ML-r2SCAN gives Hf₈InMg₂ [Imm2] a resistivity–mean free path product along the worst axis of 42.1 ×10⁻¹⁶ Ω m².
ML-r2SCAN gives RuIr2Co3 [Cmmm] a resistivity–mean free path product along the worst axis of 10.9 ×10⁻¹⁶ Ω m².
ML-r2SCAN gives Ge₄Si₂Y₃ [C2/m] a resistivity–mean free path product along the worst axis of 25.8 ×10⁻¹⁶ Ω m².
ML-r2SCAN gives Ir₄La₃Zn₄ [Immm] a resistivity–mean free path product along the worst axis of 33.8 ×10⁻¹⁶ Ω m².